Surrogate-model predictions

{"compound": "orthorhombic Pt₂Ge₃(001)/orthorhombic Ti₆Ge₅(010) interface", "method": "ML-estimated r²SCAN+rVV10", "work of separation [J/m²]": 2.9}
{"compound": "orthorhombic SrSn(111)/tetragonal ZrAl₃(001) interface", "method": "ML-estimated r²SCAN+rVV10", "work of separation [J/m²]": 1.4}
{"compound": "CsCl-type TmTl(111)/tetragonal CoGa₃(111) interface", "method": "ML-estimated r²SCAN+rVV10", "work of separation [J/m²]": 2.5}
{"compound": "R-3m Sb(0001) on I-42m Cu2ZnGeS4(001)", "method": "ML-estimated r²SCAN+rVV10", "remark": "this method failed a lab check: work of separation", "work of separation [J/m²]": 0.5}